# A fitted model's guesses for known or invented materials (not calculations)

When Ba6Zn2GaAg2As5 in P-3m1 is calculated with ML-r2SCAN+rVV10, the zero point energy is 19.1 meV/atom.